Neural-network predictions for real and hypothetical materials:

| Crystal | Method | Remark | per-atom formation energy [eV/atom] |
|---|---|---|---|
| amorphous GeO$_2$-HfO$_2$-SiO$_2$ (molar ratio 64:23:13) | ML-r2SCAN+rVV10 | a learned potential made the glass | -2.30 |
| amorphous SnO$_2$–In$_2$O$_3$–GeO$_2$ (61.8 mol% SnO$_2$, 21.2 mol% In$_2$O$_3$, 17 mol% GeO$_2$) | ML-r2SCAN+rVV10 | a learned potential made the glass | -1.75 |
| Fe$_{87}$Al$_9$C$_4$ glass (at.%) | ML-r²SCAN | a learned potential made the glass | 0.09 |
| amorphous In$_{38}$Ga$_{29}$Te$_{33}$ (at.%) | ML-r2SCAN+rVV10 | a learned potential made the glass | -0.14 |
| amorphous WO$_3$–Na$_2$O–SiO$_2$–P$_2$O$_5$ (59.5 mol% WO$_3$, 13.1 mol% Na$_2$O, 21.4 mol% SiO$_2$, 6 mol% P$_2$O$_5$) | ML-r2SCAN+rVV10 | a learned potential made the glass | -2.39 |
| amorphous In$_{55}$As$_{23}$Se$_{22}$ (at.%) | ML-r2SCAN+rVV10 | a learned potential made the glass | -0.31 |
| amorphous TiO$_2$–HfO$_2$–MgO (64 mol% TiO$_2$, 26 mol% HfO$_2$, 10 mol% MgO) | ML-r2SCAN+rVV10 | a learned potential made the glass | -3.40 |
| amorphous W70B19Al11 | ML-r²SCAN | a learned potential made the glass | 0.18 |
| amorphous Ge$_{19}$Si$_{41}$S$_{40}$ (at.%) | ML-r2SCAN+rVV10 | a learned potential made the glass | -0.23 |
| amorphous In$_{49}$Se$_{51}$ (at.%) | ML-r2SCAN+rVV10 | a learned potential made the glass | -0.60 |
| amorphous Hf36Al24Y23Ta17 oxynitride with 50% N | ML-r2SCAN+rVV10 | a learned potential made the glass | -2.53 |
| amorphous Ag$_6$Sb$_{25}$Te$_{23}$Se$_{46}$ (at.%) | ML-r2SCAN+rVV10 | a learned potential made the glass | -0.06 |
| amorphous Ga$_{26}$W$_{17}$Se$_{57}$ (at.%) | ML-r2SCAN+rVV10 | a learned potential made the glass | -0.53 |
| amorphous Zn74Sn16Ga10 oxide | ML-r2SCAN+rVV10 | a learned potential made the glass | -1.65 |
| Fe$_{57}$Zr$_{21}$Ni$_{11}$Y$_{11}$ glass (at.%) | ML-r²SCAN | a learned potential made the glass | 0.03 |
| amorphous Ge$_{41}$As$_{27}$Te$_{32}$ (at.%) | ML-r2SCAN+rVV10 | a learned potential made the glass | 0.09 |